Estimated by a model fitted to DFT

Formula  Method  W_sep [J/m^2]
P4/mbm V3B2(100) on Fd-3m Fe3O4(100)  ML-predicted r2SCAN+rVV10  4.3